an ML model of a dielectric-dependent hybrid + SOC predicts that the La0.5Y0.5ScO3–NaNb0.75Sb0.25O3 heterointerface on a (001) SrTiO3 substrate (remark: this method failed a lab check) has an electron barrier from the first layer into the second of -2.96 eV.

ML-r2SCAN predicts that a (001)-oriented orthorhombic SrMg3Si3 surface (space group Cmcm, No. 63) has a surface energy of 0.79 J/m².

ML-HSE06 predicts that a native indium interstitial (In_i) in triclinic TlIn5S6 (space group P1, No. 1) (remark: further charges may be stable) has a transition level above valence band (+1/0) of 1.94 eV.

ML-r2SCAN+rVV10 gives amorphous Te0.51Se0.4As0.09 (remark: a learned potential made the glass) a density of 5.16 g/cm³.

ML-r2SCAN gives the (100) surface of CsTiO(AsO4) (space group Pna21) (from the bulk band edges) an ionization energy of 6.88 eV.

ML-r2SCAN predicts that a (210)-oriented cubic La4AlTe3 surface (space group Pm-3m, No. 221) has a work function of 2.94 eV.

ML-HSE06 + SOC predicts that the Cd0.1875Mg0.8125S0.5Te0.5–InP heterointerface on a (001) Si substrate (remark: this method failed a lab check) has an electron barrier from the first layer into the second of -0.33 eV.

ML-r2SCAN predicts that orthorhombic Pb5Hf2Ti3O15 (space group Pmm2, No. 25) has a predicted band gap of 2.47 eV.

ML-r2SCAN gives hexagonal CaTa3NbO11 (space group P6322, No. 182) a hole mass of 2.91 m_e.

ML-r2SCAN predicts that rhombohedral La2CoNi (space group R3m, No. 160) (remark: without LO-TO splitting) has a highest zone-center phonon of 186 cm⁻¹.

ML-r2SCAN gives the largely disordered Ba3Ag/a-HfO2 interface (remark: a learned potential made the glass; this method failed a lab check) an effective work function of 3.25 eV.

ML-r2SCAN+rVV10 gives Y2BC (space group C2/m) a predicted band gap of 0.00 eV.

ML-r2SCAN gives a neutral missing bismuth atom (Va_Bi) in hexagonal Y6VBi2 (space group P-62m, No. 189) (Bi-rich) a formation energy of 4.01 eV.

ML-r2SCAN, quasi-harmonic to first order gives Zr9Al3Zn4Cd2N3 (space group Fd-3m) a mean linear thermal expansion at 300 K by r2SCAN of 9.7 10⁻⁶/K.

ML-r2SCAN gives rhombohedral Ti3Si3C4O4 (space group R-3m, No. 166) a predicted band gap of 0.00 eV.

ML-HSE06 + SOC predicts that the MgS0.625Te0.375–In0.5625Ga0.4375As0.75Sb0.25 heterointerface on a (001) AlP0.25Sb0.75 substrate (remark: this method failed a lab check) has an electron barrier from the first layer into the second of -1.24 eV.

ML-r2SCAN predicts that a (100)-oriented monoclinic ThTeO5 surface (space group C2/c, No. 15) (from the bulk band edges) has an ionization energy of 7.15 eV.

ML-r2SCAN with hybrid band edges predicts that an a-La0.8Ba0.2O1.4/GaN stack (remark: a learned potential made the glass; this method failed a lab check) has an electron barrier of 1.52 eV.

ML-r2SCAN predicts that rhombohedral Mg3ScGaO6 (space group R3m, No. 160) has an electronic permittivity of 3.35.

ML-r2SCAN with HSE06 band edges predicts that Pb on Bi's site in Bi(BF4)3 (space group P63/m) (in the growth that favours it most) (remark: further charges may be stable) has a formation energy with Fermi level in mid gap of -0.69 eV.

ML-HSE06 + SOC gives the In0.75Ga0.25As0.6875P0.3125–InP heterointerface on a (001) InP substrate (remark: this method failed a lab check) a hole barrier from the first layer into the second of 0.35 eV.

ML-r2SCAN predicts that a (110)-oriented tetragonal CaPd4Al surface (space group P4/mmm, No. 123) has a work function of 3.91 eV.

ML-r2SCAN+rVV10 predicts that a Ca(001) coating on WO2(100) (tugarinovite structure) (remark: this method failed a lab check) has a work of separation of 2.28 J/m².

ML-r2SCAN gives tetragonal Y2CuIn8 (space group I4/mmm, No. 139) a shear modulus of 25.9 GPa.